formula, symmetry, case, theory, remark, result
Mg2MnSiSbRh5, #65, -, ML-r2SCAN, -, estimated band gap 0.00 eV
lead nickelate, #11, "(100) face, from the bulk band edges", ML-r2SCAN, -, ionization energy 6.23 eV
Li2CN2, I4/mmm, "interstitial N, in the growth that favours it most", ML-r2SCAN with HSE06 band edges, further charges may be stable, formation energy with Fermi level in mid gap 4.61 eV
BaZrN2, P4/nmm, La on Zr's site, ML-HSE06, further charges may be stable, transition level above valence band (0/-1) 0.40 eV
"GaAs0.1875Sb0.8125–Si0.5Ge0.5 heterointerface, strained to ZnSe (001)", -, -, ML-HSE06 + spin-orbit coupling, this method failed a lab check, hole barrier from the first layer into the second 0.69 eV
GeS2, C2/m, -, ML-HSE06, -, estimated band gap 2.03 eV
NbCu2Al, I4/mmm, (101) surface, ML-r2SCAN, -, work function 4.55 eV
RbAg2AuS2, #12, (010) face, ML-r2SCAN, -, ionization energy 4.93 eV
Al4Rh2O9, P-3c1, -, ML-r2SCAN, -, hole mass 4.8 m_e
CaRu2Bi2, Cmcm, (041) surface, ML-r2SCAN+rVV10, -, surface energy 0.80 J/m2
cubic SiGe(110)/orthorhombic Na2S5(110) heterointerface, -, -, ML-r2SCAN+rVV10 with HSE06 band edges, -, valence offset (film less substrate) 1.23 eV
lanthanum hydride oxide, #166, -, ML-r2SCAN, -, electronic permittivity by r2SCAN 4.52
1L-antimonene on an Ir(100) electrode, -, -, ML-r2SCAN+rVV10 with HSE06 band edges, this method failed a lab check, electron barrier 1.00 eV
a-Al18.8Ti15.4Sr3.4O62.4, -, -, ML-r2SCAN+rVV10, a learned potential made the glass, density 3.63 g/cm³
rubidium magnesium trifluoride, #194, "Li incorporated on the Mg sublattice, at the chemical potential limit most favorable to the defect", ML-r2SCAN with HSE06 band edges, further charges may be stable, formation energy with Fermi level in mid gap -1.37 eV
Ca2CuInO3Te, P4/nmm, (101) surface, ML-r2SCAN, -, surface energy 0.68 J/m2